Machine-learning estimates for materials that may not exist (not simulated directly):

We ran ML-r²SCAN+rVV10 with HSE06 band edges on Pm-3m PbTiO3(100) on P21/c CaTiSiO5(100) and found that its VBM of PbTiO3 relative to CaTiSiO5 is 1.64 eV.
We ran ML-r²SCAN+rVV10 with HSE06 band edges on SrSiO3(100) (C2/c) with a Sc2O2S(0001) (P63/mmc) overlayer, fit 3 and found that its VBM of Sc2O2S relative to SrSiO3 is 2.18 eV.
We ran ML-r²SCAN+rVV10 with HSE06 band edges on RbDyS2(0001) (R-3m) with a NbFeSb(110) (F-43m) overlayer (remark: 4f levels left out) and found that its VBM of NbFeSb relative to RbDyS2 is -0.53 eV.
We ran ML-r²SCAN+rVV10 with HSE06 band edges on CaPdF6(01-12) (R-3) with a CdS(0001)A (P63mc) overlayer and found that its VBM of CdS relative to CaPdF6 is 2.98 eV.
We ran ML-r²SCAN+rVV10 with HSE06 band edges on BaSnO3(110) (Pm-3m) with an InGaAs2(100) (P-4m2) [zincblende (110)] overlayer and found that its VBM of InGaAs2 relative to BaSnO3 is 3.09 eV.
We ran ML-r²SCAN+rVV10 with HSE06 band edges on BaAl2Te4(100) (P4/nbm) with a Tm2O2S(0001) (P-3m1) overlayer (remark: 4f levels left out) and found that its VBM of Tm2O2S relative to BaAl2Te4 is -0.29 eV.
When P63mc ZnO(11-20) on R3c BiAlO3(11-20) is calculated with ML-r²SCAN+rVV10 with HSE06 band edges, the VBM of ZnO relative to BiAlO3 is 0.07 eV.
We ran ML-r²SCAN+rVV10 with HSE06 band edges on SnO2(100) (P42/mnm) with a SiC2N4(100) (Pn-3m) overlayer and found that its VBM of SiC2N4 relative to SnO2 is 1.56 eV.
When LaCuO2(11-20) (R-3m) with a Si3Ge(112) (P-4m2) [diamond structure (110)] overlayer, fit 2 is calculated with ML-r²SCAN+rVV10 with HSE06 band edges, the VBM of Si3Ge relative to LaCuO2 is 2.04 eV.
When Al2O3(01-12) (R-3c) with an As2Te3(201) (C2/m) overlayer is calculated with ML-r²SCAN+rVV10 with HSE06 band edges, the VBM of As2Te3 relative to Al2O3 is 2.97 eV.
We ran ML-r²SCAN+rVV10 with HSE06 band edges on PtF4(110) (Fdd2) with a SrAl4O7(110) (C2/c) overlayer and found that its VBM of SrAl4O7 relative to PtF4 is 0.27 eV.
When BaZnF4(010) (Cmc21) with an IrF3(10-11) (R-3c) overlayer is calculated with ML-r²SCAN+rVV10 with HSE06 band edges, the VBM of IrF3 relative to BaZnF4 is 2.99 eV.